Machine-learning estimates, not calculations

surrogate r2SCAN+rVV10 run on InSe(0001) [P6_3/mmc] covered by TiH2(101) [I4/mmm] (remark: this method failed a lab check: work of separation) finished: work of separation = 0.3 J/m²
surrogate r2SCAN+rVV10 run on CaI2(0001) [P-3m1] covered by SrRuO3(010) [Pnma] (remark: this method failed a lab check: work of separation) finished: work of separation = 0.45 J/m²
surrogate r2SCAN+rVV10 run on SrAu2O4(110) [I4_1/a] covered by Cu(111) [Fm-3m] (remark: this method failed a lab check: work of separation) finished: work of separation = 2.57 J/m²
surrogate r2SCAN+rVV10 run on Hf2S(0001) [P6_3/mmc] covered by NbIr(110) [P4/mmm] finished: work of separation = 4.79 J/m²
surrogate r2SCAN+rVV10 run on Ge2As2Te5(0001) [P-3m1] covered by Zr5Ge3(0001) [P6_3/mcm] (remark: this method failed a lab check: work of separation) finished: work of separation = 2.53 J/m²
surrogate r2SCAN+rVV10 run on NaBr(100) [Fm-3m] covered by Ta2C(10-10) [P-3m1] (remark: this method failed a lab check: work of separation) finished: work of separation = 0.92 J/m²
surrogate r2SCAN+rVV10 run on SrSb2O6(11-20) [P-31m] covered by YB12(111) [Fm-3m] (remark: this method failed a lab check: work of separation) finished: work of separation = 2.88 J/m²
surrogate r2SCAN+rVV10 run on SnO(001) [P4/nmm] covered by Y2BiO2(001) [I4/mmm] (remark: this method failed a lab check: work of separation) finished: work of separation = 1.23 J/m²
surrogate r2SCAN+rVV10 run on AuZn(110) [Pm-3m] covered by Tc(10-10) [P6_3/mmc] finished: work of separation = 3.32 J/m²
surrogate r2SCAN+rVV10 run on LaSb(100) [Fm-3m] covered by NiSi(001) [Pnma] finished: work of separation = 1.71 J/m²
surrogate r2SCAN+rVV10 run on NbIr3(100) [Pm-3m] covered by As(0001) [R-3m] finished: work of separation = 2.87 J/m²
surrogate r2SCAN+rVV10 run on ScPt3(110) [Pm-3m] covered by YRh2(100) [Fd-3m] finished: work of separation = 4.17 J/m²